Crystal & Space group & Case & Method & Remark & Result \\
\hline
CaSrMgSbAs & Cmc2$_1$ & - & ML-r2SCAN+rVV10 and r2SCAN & - & largest shear thickness coupling k2 4.3 % \\
strontium lanthanum platinum boride (SrLaPt$_8$B$_2$) & P1 & - & ML-DFT (r2SCAN) & - & interband ε2 (5 eV) 6.99 \\
Sr$_2$Nb$_6$Al$_{10}$ReNi$_3$ & Pc & - & ML-DFT (r2SCAN) & - & reflectance (450 nm) 52.5 % \\
Ba$_3$In$_3$MoAsO$_{13}$ & P2$_1$/m & - & ML-DFT (r2SCAN) & - & vibrational free energy (1000 K) -264 meV/atom \\
C19H14O3 & P-1 & (10-1) surface, from the bulk band edges & ML-DFT (r2SCAN) & - & electron affinity 2.98 eV \\
VW4N5 & P63/mmc & - & ML-DFT (r2SCAN) & - & cohesive energy 6.72 eV/atom \\
interface of ZnCdTe (Zn content 18.75%) with CdMgTe (Cd content 81.25%), pseudomorphic on CdTe(001) & - & - & ML-HSE06+SOC & - & predicted second layer's gap 1.55 eV \\
TaTi$_3$CoGeRh$_2$ & P4mm & - & ML-DFT (r2SCAN) & - & universal anisotropy index 0.30 \\
Ca-Rh-Al compound Ca$_2$Rh$_2$Al & Immm & - & ML-DFT (r2SCAN) & - & colour CIELAB (L*) 74.9 \\
B$_8$H$_6$N$_2$S$_6$ & P2$_1$/c & - & ML-r2SCAN+SOC & - & conduction spin splitting 0.0 meV \\
Pd$_8$SbBi$_2$ & C2/m & - & ML-DFT (r2SCAN) & - & plasmonic quality −ε1/ε2 at 633 nm 0.32 \\
Ca6Y3Hf3Sb2As12 & P2/m & - & ML-DFT (r2SCAN) & - & net moment 0.000 μB per atom \\
aluminum tungsten nitride (AlWN$_3$) & P2$_1$/m & - & ML-DFT (r2SCAN) & - & vibrational free energy (600 K) -3 meV/atom \\
Ca-Mg-Cu-Ga compound CaMgCuGa & C2/m & - & ML-DFT (r2SCAN) & - & lowest plasma frequency 3.55 eV \\
P4$_1$2$_1$2 MgAs$_4$(100) contacted by Fm$\bar{3}$m ZrB$_{12}$(100) & - & - & ML-r2SCAN+rVV10 with HSE06 band edges & this method failed a lab check & hole barrier 0.59 eV \\
Nb-Rh-Pt-Cu compound NbRhPtCu & I$\bar{4}$m2 & - & ML-DFT (r2SCAN) & - & reflectance (550 nm) 55.6 % \\